# Machine-learning estimates

compound, symmetry, system, theory, remark, result
TlInGeBr6, P312, -, ML-HSE06, -, predicted bandgap 2.84 eV
TiO(NO3)2 (titanium oxynitrate), P-421c, -, ML-HSE06, -, predicted bandgap 4.10 eV
SrSi4O9, P-6c2, -, ML-r2SCAN, without LO-TO splitting, top zone-centre optical mode 1184 1/cm
amorphous 77.7SiO2–14.3Al2O3–8ZrO2 (mol%), -, -, ML-r2SCAN with HSE06's shift, a learned potential made the glass; this method failed a lab check, predicted optical gap E_opt from Tauc extrapolation 5.92 eV
V2Zn2NiF11, I41/acd, -, ML-HSE06, -, predicted bandgap 2.33 eV
ZnRh2O4 (zinc rhodate), Fd-3m, Al_Zn, ML-DD-RSH-CAM, further charges may be stable, (+/0) thermodynamic transition level above the valence band edge 3.26 eV
In2Fe3NiIr4Ru, I-4, -, ML-r2SCAN, -, E_form -0.07 eV atom⁻¹
Li3InN2, Ia-3, -, ML-r2SCAN, without LO-TO splitting, top zone-centre optical mode 638 1/cm